Output of a DFT surrogate for known or invented materials (not simulated directly):

ML-r2SCAN+rVV10 run on amorphous Si67Ni15Al11B7 oxide (remark: a learned potential made the glass) finished: tensile modulus = 66 GPa
ML-r2SCAN+rVV10 run on HgRhBBr4 [C2/m] finished: hole mass = 1.20 m0
ML-r2SCAN+rVV10 run on Pd(001)/Ti-terminated 211 MAX-structured Ti₂GaC(0001) interface (remark: this method failed a lab check) finished: work of interfacial separation per unit area = 5.78 J m-2
ML-r2SCAN run on tetragonal Sr₅Pb₂As [I4/mcm, No. 140] finished: bulk modulus = 29.9 GPa
ML-r2SCAN+rVV10 run on KNaSi2O5 [C2/m] finished: direction-averaged phonon thermal conductivity of the isotopically pure crystal at 300 K from the Boltzmann transport equation with r2SCAN = 2.48 W/(m K)
ML-r2SCAN run on orthorhombic LaAuSc₂Te₆ [Cmc2₁, No. 36] finished: shear modulus of elasticity = 15.9 GPa
ML-r2SCAN+rVV10 run on (10-11) hexagonal Zn₅In₃ surface [P6₃/mcm, No. 193] finished: vacuum work function = 4.20 eV
ML-r2SCAN run on monoclinic Ba₄Sr₂Ca₃W₃O₁₈ [C2, No. 5] finished: optical dielectric constant = 4.06